Estimates, from a fitted model

For each compound: ML-estimated κ_L [W/m·K]; ML-estimated Debye temperature [kelvin]; ML-estimated formation enthalpy [eV/atom]; ML-estimated volume per atom [Å³]; ML-estimated melting point T_m [K]
Ag0.88InSe2Zn0.12, 0.426 170 -0.48 26 1139
Fe2InNd2S8Tl, 1.51 250 -1.26 23 1368
RuAuSb6, 1.15 210 -0.14 25 976
PbS0.27Se0.73 [Fm-3m], 1.51 170 -0.50 28 1310
AuPdRu2, 8.9 330 0.15 14.7 1672
GaGeS3, 4.40 250 -0.68 21 1004
BiFeOTe, 1.88 180 -0.68 21 1074
As2Li2Tm, 3.28 310 -1.08 18.9 1626
TaV2B2, 81 650 -0.74 10.8 2792
Sb6GeTe2 [P-62m], 1.05 190 -0.10 30 758
Ge3Ni [Im-3], 3.09 350 -0.14 16.1 837
CrP2Fe, 17.5 580 -0.53 12.1 1546
NaP3Si3, 6.6 370 -0.39 21 1187
Mg2FeAs2 [P-3m1], 3.75 320 -0.54 19.1 1410
CuSbTe2, 1.38 190 -0.13 27 771
MnSnPt2, 3.22 200 -0.58 16.4 1557